Estimated by a model fitted to DFT

crystal	case	method	remark	transition level above valence band (-1/-3) [eV]
baddeleyite-type HfO2	I-on-O substitution adjacent to a C-on-O substitution	ML-HSE	shallow levels aren't counted	5.5